Predictions of a model fitted to DFT for known or invented materials (not first-principles results)

- ML α-In$_{2}$Se$_{3}$ (tetrahedral In down) on a ZrN(100) electrode: ML-r2SCAN+rVV10 with HSE06 band edges (remark: this method failed a lab check) n-type Schottky barrier -0.02 eV